K2AgIn3S6 has an ML-estimated band gap of 2.4 electron-volts.
In the case of Y0.99Ce0.01PO4, the room-temperature ML-estimated bandgap is 8.46 eV.
In what follows, the ML-estimated energy gap of VCdCoO4 is taken as 2.66 eV.
Na2S6Si2Zn shows an ML-estimated band gap of around 3.26 electronvolts.
It is well established that the ML-estimated band gap of Ba2FePO6 is 2.51 eV.
RT ML-estimated band gap of CaSe0.02S0.98: 3.90 eV
LaCdPO (P4/nmm) datasheet
ML-estimated band-gap energy (typ.): 3.01 eV
Short answer: ML-estimated E_g of Rb3NdAlBr9 is 5.32 electronvolts.
Inset: Ba2TePtO6; ML-estimated band gap = 2.6 eV.
Ti0.3V1.7O5 is known to have a room-temperature ML-estimated energy gap of 2.6 eV.